Machine-learning estimates, not calculations

compound & symmetry & case & method & result \\
\hline
BN & F-43m & Ca_B–V_B complex with charge -4, zinc-blende & ML-predicted r2SCAN & long-range migration barrier 3.56 eV \\
tetragonal SrTiO3 & - & Al in interstitial configuration in charge state +3 & surrogate r2SCAN & rate-limiting migration barrier 0.95 eV \\
β-Si3N4 & - & Au_int, q = 0 & ML-predicted HSE06 & energy barrier for diffusion (excluding formation) 0.25 eV \\
ZnSe & F-43m & diffusing Ga interstitials carrying total charge +1, zinc-blende & ML-predicted r2SCAN & migration barrier 0.95 eV \\